Machine-learning estimates, not calculations

With surrogate r²SCAN+rVV10, we obtain for P4/mmm TiAl(101) on P4/mmm TaRu(101) an interface separation energy of 4.18 J m-2.
With surrogate r²SCAN+rVV10, we obtain for Fm-3m Li3Sb(100) on F-43m InSb(100) an interface separation energy of 1.49 J m-2.